# Machine-learning estimates (not first-principles results)

GdScO3(100) with a Sb2S3(100) overlayer; ML-r²SCAN+rVV10 with HSE06 band edges (remark: 4f levels left out); valence offset (film less substrate) 1.72 eV
LaGaSe2 in P21/m; ML-DFT (r2SCAN); predicted band gap 1.19 eV
Rh(001) on NbN(110) (rock salt structure); ML-r²SCAN+rVV10 (remark: this method failed a lab check); work of separation 4.37 J/m²
Pd in Fm-3m, dilute Mg solute; ML-DFT (r2SCAN); heat of solution from its element -2.21 eV
orthorhombic cadmium germanium nitride in Pna21, no. 33, Pt incorporated on the Ge sublattice; ML-hybrid DFT (HSE06) (remark: further charges may be stable); transition level above valence band (0/-1) 1.98 eV
RbTaO3 in P63/mmc, interstitial Rb; ML-hybrid DFT (HSE06) (remark: further charges may be stable); transition level above valence band (+1/0) 3.96 eV
Ca3YMg9N9 in P21, neutral N vacancy, N-rich; ML-DFT (r2SCAN); defect formation energy 3.77 eV
In0.25Ga0.75As0.3125Sb0.6875/InxAl1−xP (x = 0.875) heterojunction, (110) orientation, at the in-plane lattice constant of InP; ML-HSE06 with spin–orbit coupling (remark: this method failed a lab check); hole barrier from the first layer into the second 1.20 eV
ZnS1−xTex (x = 0.5)/In0.25Al0.4375Ga0.3125As heterojunction, (001) orientation, at the in-plane lattice constant of GaAs; ML-HSE06 with spin–orbit coupling (remark: this method failed a lab check); hole barrier from the first layer into the second -0.26 eV
AlP(001) with a Ca overlayer; ML-DFT (r2SCAN); interface energy -1.76 J/m²
trigonal ScIn2TaO6(0001) in P312, no. 149; ML-DFT (r2SCAN); ionization potential 5.71 eV
glassy AsSbTeSe (atomic ratio As:Sb:Te:Se = 18:5:5:72); ML-r²SCAN+rVV10 (remark: a learned potential made the glass); density 4.54 g/cm³
tetragonal Ca4Pd3Rh in P4/mmm, no. 123; ML-DFT (r2SCAN); shear modulus 26.6 GPa
orthorhombic yttrium tantalate in Cmc21, no. 36; ML-DFT (r2SCAN); bulk modulus 149 GPa
monoclinic lithium thiogermanate(010) in P21/c, no. 14; an ML model of the study of adsorption in HSE06 (starting from r²SCAN's structures); adsorption energy of H by HSE06 1.13 eV
Co5Ni7 in Cmmm, (111) surface; ML-DFT (r2SCAN); adsorption energy of S by r2SCAN -2.06 eV
LT-lithium cobalt oxide; ML-DD-r²SCANH; predicted band gap 3.99 eV
glassy Si–Ta–O (29.1 at.% Si, 3.6 at.% Ta and 67.3 at.% O); ML-r²SCAN with HSE06's shift (remark: a learned potential made the glass; this method failed a lab check); predicted Tauc gap 5.92 eV
monoclinic Ti7Mn7Cr2Re7BC7(30-1) in C2, no. 5; ML-DFT (PBEsol); surface energy 3.10 J/m²
La2GaTaO6 in P21/c; ML-r²SCAN+U; energy of formation -3.20 eV per atom
TaPt2 on β-Ga2O3(001); ML-DFT (r2SCAN); interface energy 1.47 J/m²
trigonal InHf3Se6 in P-3m1, no. 164; ML-r²SCAN+rVV10; plasma frequency 2.46 eV
orthorhombic BaSn2 in Cmcm, no. 63; ML-DFT (r2SCAN); mean linear thermal expansion at 300 K 19.5 ppm/K
orthorhombic BaSiTe2Se in Pbcn, no. 60; ML-hybrid DFT (HSE06); predicted band gap 1.92 eV